Machine-learning estimates, not calculations

At the ML-predicted r²SCAN+rVV10 level, P63/mcm Zr5Si3(0001) on Immm Sr2PdO3(001) (remark: this method failed a lab check: work of separation) shows a work of separation per unit area of 1.92 J/m².